Task: estimate the ML-r2SCAN+rVV10, quasi-harmonic to first order result for germanium monotelluride (GeTe) (R3m).
Answer: mean linear thermal expansion at 300 K by r2SCAN 13.8 10⁻⁶/K

Q: What does ML-r2SCAN+rVV10 give for Ba2Nb5O9 (001) on top of tetragonal BaTiO3 (100), lattice match 2 (remark: this method failed a lab check)?
A: The work of separation is 2.62 J/m².

Q: What does ML-r2SCAN+rVV10 with HSE06 band edges give for the Mg (10-10)/Ga2AsP (100) [zincblende (110)] interface (remark: this method failed a lab check)?
A: The electron barrier is 1.05 eV.

Task: estimate the ML-r2SCAN+rVV10 result for P-3m1 MgCl2(0001) on C2/c Nb2O5(100) (remark: this method failed a lab check).
Answer: work of separation 0.21 J/m²

Task: estimate the ML-DFT-r2SCAN result for the (2 0 -1) surface plane of Sc3RhNi (C2/m).
Answer: surface energy 1.29 J/m2

Q: What does ML-r2SCAN+rVV10 give for Fr2PtS2 (P21/m)?
A: The mean electron effective mass is 1.41 m_e.

Q: What does ML-r2SCAN+D3 give for Se-As-Ga-Si glass (35 at.% As, 13 at.% Ga and 3 at.% Si, balance Se) (remark: a learned potential made the glass)?
A: The estimated gap without tail states is 1.61 eV.

Task: estimate the ML-r2SCAN+rVV10 result for MoSi2 (110)/1L-GeS.
Answer: unrelaxed work of separation 1.44 J/m²

Q: What does ML-DFT-r2SCAN give for Li2MgSnTe4 (I-4)?
A: The formation energy is -0.79 eV/atom.

Task: estimate the ML model of the study of adsorption in HSE06+D4 (starting from r2SCAN's structures) result for the (12-32) surface of Er2Al3B2Rh3 (R-3).
Answer: adsorption energy of O by HSE06+D4 -2.53 eV

Q: What does an ML model of a dielectric-dependent hybrid + SOC give for the β-(Al0.625Ga0.375)2O3/β-Al0.25In0.25Ga1.5O3 heterojunction, (001) orientation, at the in-plane lattice constant of β-Ga2O3 (remark: this method failed a lab check)?
A: The electron barrier from the first layer into the second is -1.09 eV.

Task: estimate the ML-r2SCAN+rVV10 result for Ga(010) on RuO2(101) (rutile structure) (remark: this method failed a lab check).
Answer: work of separation 2.18 J/m²

Q: What does ML-DFT-r2SCAN give for La3AsO7 (Cmcm)?
A: The hole mass is 2.05 m_e.

Task: estimate the ML-DFT-r2SCAN result for Zr4NiSnGe2 (Pmmm).
Answer: bulk modulus 126 GPa

Task: estimate the ML-r2SCAN+rVV10 result for TiAlON glass (21.3 at.% Ti, 18.9 at.% Al, 37.7 at.% O and 22.1 at.% N) (remark: a learned potential made the glass).
Answer: Young's modulus 165 GPa

Task: estimate the ML-DFT-r2SCAN result for the a-ZrO2/largely disordered Y interface, with 2 O/nm² at the interface (remark: a learned potential made the glass; this method failed a lab check).
Answer: effective work function 3.46 eV